Values estimated by a neural network for materials that may not exist (not simulated directly).

crystal	symmetry	system	theory	remark	result
RbOH·H₂O	Cmc2₁	nitrogen substituting for oxygen, at the allowed chemical potentials that minimize its formation energy	ML-r²SCAN with HSE06 band edges	further charges may be stable	energy of defect formation with the Fermi level at the gap centre 2.92 eV
Ca6SnO8	Fm-3m	Br on O's site, in the growth that favours it most	ML-r²SCAN with HSE06 band edges	further charges may be stable	energy of defect formation with the Fermi level at the gap centre 0.99 eV
CdBaO₂	Pna2₁	cadmium-on-barium antisite, at the allowed chemical potentials that minimize its formation energy	ML-r²SCAN with HSE06 band edges	further charges may be stable	energy of defect formation with the Fermi level at the gap centre 0.40 eV
BaSi7P10	P1	Al on Ba's site, in the growth that favours it most	ML-r²SCAN with HSE06 band edges	further charges may be stable	energy of defect formation with the Fermi level at the gap centre 2.07 eV
SrAl(BO₃)F₂	P-62c	strontium vacancy defect, at the allowed chemical potentials that minimize its formation energy	ML-r²SCAN with HSE06 band edges	further charges may be stable	energy of defect formation with the Fermi level at the gap centre 0.02 eV
InGa₂As₃	Cc	magnesium substituting for gallium, at the allowed chemical potentials that minimize its formation energy	ML-r²SCAN+rVV10 with HSE06 band edges	further charges may be stable	energy of defect formation with the Fermi level at the gap centre 0.37 eV
Y₃IrO₆	R-3	interstitial fluorine atom	an ML model of the study of a defect (r²SCAN, against HSE06's band edges)	further charges may be stable	energy of formation of the defect with the Fermi energy at the gap centre, in the growth limit that favours it -0.28 eV
Ba₃Sr₃As₂N₂	P6₃/mmc	nitrogen vacancy defect, at the allowed chemical potentials that minimize its formation energy	ML-r²SCAN+rVV10 with HSE06 band edges	further charges may be stable	energy of defect formation with the Fermi level at the gap centre 0.05 eV
MgBe₄TeSe₄	P2₁	nitrogen substituting for selenium	an ML model of the study of a defect (r²SCAN+rVV10, against HSE06's band edges, with one trapped carrier's self-interaction removed)	further charges may be stable	energy of formation of the defect with the Fermi energy at the gap centre, in the growth limit that favours it 0.95 eV
Ba2NF	P41212	interstitial Ba, in the growth that favours it most	ML-r²SCAN with HSE06 band edges	further charges may be stable	energy of defect formation with the Fermi level at the gap centre 2.64 eV
RhTiSbO₆	P4₂nm	manganese substituting for rhodium, at the allowed chemical potentials that minimize its formation energy	ML-r²SCAN with HSE06 band edges	further charges may be stable	energy of defect formation with the Fermi level at the gap centre -0.03 eV
double perovskite lanthanum zinc titanate	-	aluminum substituting for titanium, at the allowed chemical potentials that minimize its formation energy	ML-r²SCAN with HSE06 band edges	further charges may be stable	energy of defect formation with the Fermi level at the gap centre -0.42 eV
Bi₂Te₂Se	R-3m	oxygen substituting for selenium, at the allowed chemical potentials that minimize its formation energy	ML-r²SCAN+rVV10 with HSE06 band edges	further charges may be stable	energy of defect formation with the Fermi level at the gap centre 1.27 eV
Mg₂LaO₂(AsO₄)	Cmc2₁	chlorine substituting for oxygen, at the allowed chemical potentials that minimize its formation energy	ML-r²SCAN with HSE06 band edges	further charges may be stable	energy of defect formation with the Fermi level at the gap centre 1.70 eV
Sr₂Zn₂O₂SeS	P3m1	carbon substituting for selenium, at the allowed chemical potentials that minimize its formation energy	ML-r²SCAN with HSE06 band edges	further charges may be stable	energy of defect formation with the Fermi level at the gap centre 4.33 eV
LiIrO₂	R-3m	iridium vacancy defect, at the allowed chemical potentials that minimize its formation energy	ML-r²SCAN with HSE06 band edges	further charges may be stable	energy of defect formation with the Fermi level at the gap centre -0.17 eV
GaAl₂N₃	Cc	magnesium substituting for aluminum, at the allowed chemical potentials that minimize its formation energy	ML-r²SCAN with HSE06 band edges	further charges may be stable	energy of defect formation with the Fermi level at the gap centre 0.95 eV
cadmium sulfide (CdS)	F-43m	fluorine substituting for sulfur, at the allowed chemical potentials that minimize its formation energy	ML-r²SCAN+rVV10 with HSE06 band edges	further charges may be stable	energy of defect formation with the Fermi level at the gap centre 0.47 eV
BaSn₂S₃	P4₁2₁2	sulfur vacancy defect, at the allowed chemical potentials that minimize its formation energy	ML-r²SCAN with HSE06 band edges	further charges may be stable	energy of defect formation with the Fermi level at the gap centre 1.25 eV
tetraarsenic tetrasulfide (As₄S₄)	P2₁/c	interstitial hydrogen atom	an ML model of the study of a defect (r²SCAN+rVV10, against HSE06's band edges)	further charges may be stable	energy of formation of the defect with the Fermi energy at the gap centre, in the growth limit that favours it 1.54 eV
LiGa2O3(OH)	Pmn21	Mg on Ga's site	an ML model of the study of a defect (r²SCAN+rVV10, against HSE06's band edges)	further charges may be stable	energy of formation of the defect with the Fermi energy at the gap centre, in the growth limit that favours it 0.64 eV
boron nitride (BN)	R3m	interstitial hydrogen atom	an ML model of the study of a defect (r²SCAN+rVV10, against HSE06's band edges)	further charges may be stable	energy of formation of the defect with the Fermi energy at the gap centre, in the growth limit that favours it 3.19 eV
PZT 50/50 (Pb₂ZrTiO₆)	R3m	holmium substituting for zirconium, at the allowed chemical potentials that minimize its formation energy	ML-r²SCAN with HSE06 band edges	further charges may be stable	energy of defect formation with the Fermi level at the gap centre -0.09 eV
AgGa3As2Te2	P-4m2	Ag vacancy, in the growth that favours it most	ML-r²SCAN+rVV10 with HSE06 band edges	further charges may be stable	energy of defect formation with the Fermi level at the gap centre -0.15 eV
K₂Sn(SO₄)₂	R-3m	interstitial hydrogen atom	an ML model of the study of a defect (r²SCAN, against HSE06's band edges)	further charges may be stable	energy of formation of the defect with the Fermi energy at the gap centre, in the growth limit that favours it 1.49 eV
monoclinic zinc tungstate	-	nitrogen substituting for oxygen, at the allowed chemical potentials that minimize its formation energy	ML-r²SCAN with HSE06 band edges	further charges may be stable	energy of defect formation with the Fermi level at the gap centre 2.31 eV
C₁₈H₁₆N₆	Cccm	interstitial silver atom	an ML model of the study of a defect (r²SCAN, against HSE06's band edges)	further charges may be stable	energy of formation of the defect with the Fermi energy at the gap centre, in the growth limit that favours it 1.65 eV
chalcopyrite InGaSb₂	-	antimony-on-indium antisite, at the allowed chemical potentials that minimize its formation energy	ML-r²SCAN+rVV10 with HSE06 band edges	further charges may be stable	energy of defect formation with the Fermi level at the gap centre 1.30 eV
CaZnOSe	Pnma	titanium substituting for selenium, at the allowed chemical potentials that minimize its formation energy	ML-r²SCAN with HSE06 band edges	further charges may be stable	energy of defect formation with the Fermi level at the gap centre 4.46 eV
Sr₂MgSb₂	P4₂/mcm	magnesium-on-strontium antisite, at the allowed chemical potentials that minimize its formation energy	ML-r²SCAN+rVV10 with HSE06 band edges	further charges may be stable	energy of defect formation with the Fermi level at the gap centre 0.78 eV
Ca2Ta2O7	C2/m	Ta on Ca's site, in the growth that favours it most	ML-r²SCAN with HSE06 band edges	further charges may be stable	energy of defect formation with the Fermi level at the gap centre -0.79 eV
MgZn₂Te₃	Cc	aluminum substituting for zinc, at the allowed chemical potentials that minimize its formation energy	ML-r²SCAN+rVV10 with HSE06 band edges	further charges may be stable	energy of defect formation with the Fermi level at the gap centre 0.20 eV